Properties predicted by machine learning for known or invented materials

formula; symmetry; case; method; remark; result
SrLi6ZrB2O9; P-1; -; ML-r²SCAN; -; lattice contribution to the thermal conductivity at 300 K (directional average, single isotope per element, r2SCAN + BTE) 2.42 W/m-K
Ir₃PtSn₄; Pm; -; ML-r²SCAN; -; modulus of elasticity in shear 55 GPa
CrTiS₅; P2₁/m; -; ML-r²SCAN+rVV10; -; enthalpy of formation -0.98 eV atom⁻¹
Pnma GdScO3(001) on I-42d CuInS2(101); -; -; ML-r²SCAN+rVV10 with HSE06 band edges; 4f levels left out; valence band discontinuity ΔEv (positive if higher in GdScO₃) -2.00 eV
(210) HfZr₂Mo₂Al₂Si surface; Cmcm; -; ML-r²SCAN; -; WF 4.04 eV
R-3 MgTiO3(0001) on P63/mmc InSe(0001); -; -; ML-r²SCAN+rVV10 with HSE06 band edges; -; valence band discontinuity ΔEv (positive if higher in MgTiO₃) -0.88 eV
(0001) HgN₂ surface; P3̄m1; -; ML-r²SCAN+rVV10; -; surface formation energy 0.19 J m⁻²
ordered Hg₀.₂₅Zn₀.₇₅Se₀.₅S₀.₅; C2; -; ML-HSE06 with spin-orbit coupling where it matters, averaged at 300 K, over all directions; -; HSE06 mean hole effective mass mh* 0.66 m₀
a-SiO₂/a-HfO₂ (oxide layer: 75% Rb + 25% Zr); -; -; ML-r²SCAN; "a learned potential made the glass; this method failed a lab check; the HfO2 is largely crystalline"; threshold voltage shift -1.631 V
Zr₃TaBN₃; Cmcm; point defect Vac(N)×, N-rich; ML-GGA-PBEsol; -; energy of formation 2.91 eV
amorphous LaZnSiOx (La:Zn:Si = 75:15:10); -; -; ML-r²SCAN+rVV10; a learned potential made the glass; modulus of elasticity 79 GPa
LaYErAl₂Ga₆; P2; -; ML-r²SCAN; -; plasma frequency 4.02 eV
(0001) SrCa₂Al₆C₆ surface; P3̄m1; -; an ML model of the study of adsorption in HSE06 (starting from r²SCAN's structures); -; HSE06 ΔE_ads(H) -0.95 eV
Rb2Hg3SeS3; Pna21; -; ML-r²SCAN+rVV10; -; enthalpy of formation -0.69 eV atom⁻¹
Y5In4Pd14Au7; Cmmm; -; ML-r²SCAN; -; plasma frequency 3.60 eV
monolayer α-In2Se3 (tetrahedral In down) on TiN(100); -; -; ML-r²SCAN+rVV10; -; ideal work of separation (unrelaxed) 0.57 J m⁻²
(010) W₃Co₂Ga₃ surface; Cmcm; -; ML-r²SCAN; -; surface formation energy 1.80 J m⁻²
ordered Rb₁.₅Na₀.₅MgSe₀.₅S₁.₅; P2₁2₁2₁; point defect Vac(Rb); ML-HSE06; further charges may be stable; charge-state transition level (0/-) referenced to the VBM 0.62 eV
GeMn2SnCl8; P2/m; -; ML-r²SCAN+U+rVV10; -; me* 1.20 m₀
(320) MgNiO₂ surface; Pna2₁; -; ML-r²SCAN; -; surface formation energy 1.38 J m⁻²
Sr deposited on ZnS (001); -; -; ML-r²SCAN; -; γ_int -4.41 J m⁻²
PdTlAs; P4/nmm; -; ML-r²SCAN; -; plasma frequency 4.45 eV
Zr5HgCdPbB8; Pm; (011) surface; ML-r²SCAN; -; surface formation energy 1.61 J m⁻²
monolayer PtS2 on Co(10-10); -; -; ML-r²SCAN+rVV10 with HSE06 band edges; this method failed a lab check; electron Schottky barrier 1.31 eV